{"formula": "CaNiCo2O6", "sg": "P6_3/m, #176", "xc": "ML-r²SCAN", "hole effective mass [m_0]": 4.4}
{"formula": "fcc Au(110) on top of cubic La2Hf2O7(110)", "xc": "ML-r2SCAN+rVV10", "remark": "this method failed a lab check", "work per unit area to separate the interface into two free surfaces [J/m²]": 0.75}
{"formula": "Hg8Cd7CrTe8S8", "sg": "P1, #1", "xc": "ML-r2SCAN+rVV10", "plasma frequency ωp [eV]": 0.51}
{"formula": "GeSn2", "sg": "Fddd, #70", "xc": "ML-r²SCAN", "bulk resistivity at room temperature [μΩ·cm]": 21.3}
{"formula": "amorphous Ti–Nb–Ge–O (14.3 at.% Ti, 8.9 at.% Nb, 8.6 at.% Ge and 68.2 at.% O)", "xc": "ML-r2SCAN+rVV10", "remark": "a learned potential made the glass", "formation energy [eV atom⁻¹]": -2.73}
{"formula": "K6NpO6", "sg": "R-3, #148", "xc": "ML-G0W0 with spin-orbit coupling", "estimated VBM–CBM gap [eV]": 4.55}
{"formula": "PdRhTe", "sg": "Pnma, #62", "case": "Pd and Rh on each other's sites, charge: 0", "xc": "ML-r²SCAN", "antisite pair formation energy (nearby sites) [eV]": 0.43}
{"formula": "AgCuZnSiTe4(120)", "sg": "P2_1/c, #14", "xc": "ML-r²SCAN", "E_vac − E_VBM [eV]": 5.07}
{"formula": "CaAu5Zn2", "sg": "Immm", "xc": "ML-r²SCAN", "enthalpy of formation [eV atom⁻¹]": -0.37}
{"formula": "TiRuAl2Si2", "sg": "F222, #22", "xc": "ML-r²SCAN", "estimated VBM–CBM gap [eV]": 0.00}
{"formula": "PtTiNi4(111)", "sg": "P-4m2, #115", "xc": "ML-r²SCAN", "workfunction [eV]": 4.59}
{"formula": "KHf2SbS6", "sg": "C2/m", "case": "(11-2) surface", "xc": "ML-r2SCAN+rVV10", "E_vac − E_VBM [eV]": 5.74}
{"formula": "Ni3ZnSb(11-20)", "sg": "P-6m2, #187", "xc": "ML-RPBE", "Ead of O using RPBE [eV]": 0.49}
{"formula": "TaPdP", "sg": "Pnma, #62", "case": "V_P^× defect, μ_P at the P-rich limit", "xc": "ML-r²SCAN", "formation enthalpy [eV]": 2.33}
{"formula": "Si18H28AlN14O2Se2", "sg": "P-1, #2", "xc": "ML-r2SCAN+rVV10", "remark": "without LO-TO splitting", "top zone-centre optical mode [cm^-1]": 3126}
{"formula": "H2Pb3O4", "sg": "Cm, #8", "xc": "ML-HSE", "estimated VBM–CBM gap [eV]": 2.95}
{"formula": "tetragonal Ga2AsP(100) [zincblende (110)]/mullite-type Bi2Al4O9(100) heterojunction, coincidence cell 2", "xc": "ML-r2SCAN+rVV10 with HSE06 band edges", "ΔEv (film relative to the substrate) [eV]": 2.25}
{"formula": "amorphous ZrTe (atomic ratio Zr:Te = 39:61)", "xc": "ML-r2SCAN with HSE06's shift", "remark": "a learned potential made the glass; this method failed a lab check", "estimated Tauc bandgap Eg [eV]": 1.57}
{"formula": "Cs2AgScCl6", "sg": "Fm-3m, #225", "xc": "ML-r2SCAN+rVV10", "estimated VBM–CBM gap [eV]": 3.57}
{"formula": "ErEu4(CN2)3I3", "sg": "P-1", "xc": "ML-r²SCAN", "hole effective mass [m_0]": 34}
{"formula": "amorphous Zr–Mg–O (25.9 at.% Zr, 11.1 at.% Mg and 63 at.% O)", "xc": "ML-r2SCAN+rVV10", "remark": "a learned potential made the glass", "Young's modulus [GPa]": 137}
{"formula": "TiPd2Cu", "sg": "I4/mmm, #139", "xc": "ML-r²SCAN", "estimated VBM–CBM gap [eV]": 0.00}
{"formula": "ZnPbSiO5(100)", "sg": "P2_1/m, #11", "xc": "ML-r²SCAN", "E_vac − E_VBM [eV]": 7.23}
{"formula": "anti-ThCr2Si2-type Gd2BiO2(001) on top of cubic TiC(100)", "xc": "ML-r2SCAN+rVV10", "remark": "this method failed a lab check", "work per unit area to separate the interface into two free surfaces [J/m²]": 2.27}